| formula | theory | remark | estimated energy gap including band tails [eV] |
|---|---|---|---|
| amorphous silicon titanium zinc oxide (Ti/(Si+Ti+Zn) = 0.21, Zn/(Si+Ti+Zn) = 0.11) | ML-r²SCAN | a learned potential made the glass | 3.36 |